## TlNaF4 in #123
ML-r²SCAN results
hole mass: 3.4 m_e

## NiSrNa (10-14) surface in #166
an ML model of the study of adsorption in HSE06+D4 (starting from r2SCAN's structures) results
adsorption energy of CO by HSE06+D4: -1.68 eV

## Au(001)/MgTiO3(0001)
ML-r2SCAN+rVV10 with HSE06 band edges results
electron barrier: 3.06 eV

## amorphous Ti0.7Ga0.3O1.85 on GaN
ML-r2SCAN with hybrid band edges results
remark: a learned potential made the glass; this method failed a lab check
electron barrier: 0.92 eV

## Li2B5C2N3 in C2221, neutral N vacancy, N-rich
ML-r²SCAN results
formation energy: 7.00 eV

## F-43m InAs(110) on Fd-3m Si(111), fit 3
ML-r2SCAN+rVV10 results
remark: this method failed a lab check
work of separation: 1.80 J/m²

## bilayer of ScPS4
ML-r2SCAN+rVV10 results
remark: this method failed a lab check
work of separation: 0.229 J/m²

## AlIrO3 in P2/m, at 300 K
ML-r²SCAN results
isotopically pure lattice thermal conductivity: 50 W/(m K)

## wurtzite-derived Mg2PN3 (100) surface, from the bulk band edges
ML-HSE06 results
ionization potential: 4.24 eV

## Pt4Ni3Sc in #139
ML-r²SCAN results
bulk modulus: 208 GPa

## bilayer of SrHBr
ML-r2SCAN+rVV10 results
remark: this method failed a lab check
work of separation: 0.320 J/m²

## Nb6Ti4U2Sm3C20 in #99, neutral vacant carbon site, C-rich
ML-r²SCAN results
formation energy: 0.11 eV

## ZnBa2TeO6 in #12
ML-r²SCAN results
electronic permittivity: 4.10

## W3KSe9 in #1
ML-r2SCAN+U results
electron effective mass: 1.92 m_e

## SiSn2H4O4 in #13
ML-r²SCAN results
bulk modulus: 13.7 GPa

## Ga12Se71Te17 glass
ML-r2SCAN+rVV10 results
remark: a learned potential made the glass
density: 4.69 g/cm³

## FeZn7VAl6Nb in #107
ML-r²SCAN results
formation energy: -0.17 eV/atom

## TaGaSrRaO6 in #194
an ML model of an optimally tuned hybrid with spin-orbit coupling results
estimated band gap: 5.75 eV

## Al0.66La0.34OxNy glass (N/(N+O) = 0.32)
ML-r²SCAN results
remark: a learned potential made the glass
static dielectric constant: 16.0

## Y5MgZr3GaGeO18 in P21/c, (10-1) surface
ML-r²SCAN results
ionization potential: 6.24 eV

## RuYb2B6 (111) surface in #55
an ML model of the study of adsorption in HSE06 (starting from r2SCAN's structures) results
adsorption energy of H by HSE06: -1.28 eV

## GaSbSiSe2 in P63mc, Ga on Si's site, in the growth that favours it most
ML-r2SCAN+rVV10 with HSE06 band edges results
remark: further charges may be stable
formation energy with Fermi level in mid gap: 0.13 eV

## Zn2Ti in #194
ML-r²SCAN results
estimated band gap: 0.00 eV

## Ca2CsCl5 (100) surface in #65
ML-r2SCAN+rVV10 results
ionization potential: 6.96 eV